Formula	Space group	System	Theory	Remark	Result
ordered Zr1.8Ti1.2O2	Pm	-	ML-r2SCAN	-	room-temperature resistivity 73 uOhm cm
SrVSbO6	P-31c	-	ML-r2SCAN	-	electron effective mass m* 1.37 m₀
CuErPO	P4/nmm	-	ML-HSE06	4f levels left out	estimated Eg 0.00 eV
Bi7Nb8LuO32	Pc	interstitial Nb (Nb_i)	ML-HSE06	further charges may be stable	(+/0) defect level above the top of the valence band 3.37 eV